## Dy$_3$Y$_9$Si$_8$O$_{34}$ (P6$_3$/mmc), v$_\text{O}$ defect, growth conditions most conducive to defect formation
ML-r²SCAN with HSE06 band edges results
remark: further charges may be stable
formation energy for E$_F$ in the middle of the band gap: 0.19 eV

## Mg$_2$HgZnS$_4$ (I$\bar{4}$2m), Li$_\text{Hg}$ defect, growth conditions most conducive to defect formation
ML-r²SCAN with HSE06 band edges results
remark: further charges may be stable
formation energy for E$_F$ in the middle of the band gap: 0.30 eV

## NdMoO$_4$Br (P$\bar{1}$), Nb$_\text{Mo}$ defect, growth conditions most conducive to defect formation
ML-r²SCAN with HSE06 band edges results
remark: further charges may be stable
formation energy for E$_F$ in the middle of the band gap: 2.15 eV

## scandium orthoaluminate (ScAlO$_3$) (Pnma), O$_\text{i}$ defect, growth conditions most conducive to defect formation
ML-r²SCAN with HSE06 band edges results
remark: further charges may be stable
formation energy for E$_F$ in the middle of the band gap: 4.27 eV

## AlMoS$_3$ (R$\bar{3}$), H$_\text{S}$ defect, growth conditions most conducive to defect formation
ML-r²SCAN with HSE06 band edges results
remark: further charges may be stable
formation energy for E$_F$ in the middle of the band gap: 1.77 eV

## dmitryivanovite (calcium monoaluminate), Se$_\text{O}$ defect, growth conditions most conducive to defect formation
ML-r²SCAN with HSE06 band edges results
remark: further charges may be stable
formation energy for E$_F$ in the middle of the band gap: 1.85 eV

## Rb$_2$CuP (Pnma), Ba$_\text{Rb}$ defect, growth conditions most conducive to defect formation
ML-r²SCAN+rVV10 with HSE06 band edges results
remark: further charges may be stable
formation energy for E$_F$ in the middle of the band gap: 0.54 eV

## InS (Pnnm), Pd on S's site, in the growth that favours it most
ML-r²SCAN with HSE06 band edges results
remark: further charges may be stable
formation energy for E$_F$ in the middle of the band gap: 1.52 eV

## AlMo$_4$Se$_8$ (F$\bar{4}$3m), N$_\text{Se}$ defect, growth conditions most conducive to defect formation
ML-r²SCAN with HSE06 band edges results
remark: further charges may be stable
formation energy for E$_F$ in the middle of the band gap: 1.96 eV

## Na$_2$PuS$_3$ (C2/m), Mg$_\text{i}$ defect
an ML model of the study of a defect (r²SCAN, against HSE06's band edges) results
remark: further charges may be stable
defect formation energy E$_f$ (E$_F$ at midgap, most favorable chemical potentials): 0.22 eV

## Sr$_2$CuO$_2$Br (R$\bar{3}$m), O$_\text{Br}$ defect, growth conditions most conducive to defect formation
ML-r²SCAN with HSE06 band edges results
remark: further charges may be stable
formation energy for E$_F$ in the middle of the band gap: 1.57 eV

## LaSbTe$_3$ (P2/m), Mg$_\text{La}$ defect, growth conditions most conducive to defect formation
ML-r²SCAN+rVV10 with HSE06 band edges results
remark: further charges may be stable
formation energy for E$_F$ in the middle of the band gap: 0.50 eV